Task: estimate the ML-r²SCAN result for N15 Sr1 Tc1 Te3 V9 (R-3m).
Answer: shear modulus 43.9 GPa

Task: estimate the ML-r²SCAN result for Cr1 N2 Tb1 (Amm2).
Answer: shear modulus 108 GPa

Task: estimate the ML-r2SCAN+rVV10 result for Bi1 S2 Sb1 Se1 (I4mm).
Answer: shear modulus 19.4 GPa

Task: estimate the ML-r2SCAN+U+rVV10 result for Cd1 Cu2 O4 (I41/amd).
Answer: shear modulus 25.1 GPa

Task: estimate the ML-r²SCAN result for Ba2 Ni3 Pt1 (Pnnm).
Answer: shear modulus 22.1 GPa

Task: estimate the ML-r²SCAN result for Li3 P4 (Fdd2).
Answer: shear modulus 22.4 GPa

Q: What does ML-r²SCAN give for Mg1 N8 P8 Ti15 (P-4m2)?
A: The shear modulus is 118 GPa.

Q: What does ML-r²SCAN give for Sc1 Zn11 (P-43m)?
A: The shear modulus is 54 GPa.

Task: estimate the ML-r²SCAN result for ZrTi2Al5 (C2/m).
Answer: shear modulus 78 GPa

Task: estimate the ML-r²SCAN result for Ag1 Ca2 Pt3 (R-3m).
Answer: shear modulus 50 GPa

Q: What does ML-r2SCAN+D4 give for Bi2 Te3 (C2/m)?
A: The shear modulus is 13.0 GPa.

Q: What does ML-r2SCAN+rVV10 give for Bi1 Ca1 N1 (Pccm)?
A: The shear modulus is 21.5 GPa.

Q: What does ML-r²SCAN give for Ag16 B8 Fe1 O32 Sc7 (I-4)?
A: The shear modulus is 34.3 GPa.

Task: estimate the ML-r²SCAN result for Mn3ZnAs4 (P63/mmc).
Answer: shear modulus 36.2 GPa

Task: estimate the ML-r²SCAN result for Co4 Sn3 W1 (I4/mmm).
Answer: shear modulus 62 GPa

Task: estimate the ML-r²SCAN result for Au3 Mg8 Y1 Zn10 (C2/m).
Answer: shear modulus 39.5 GPa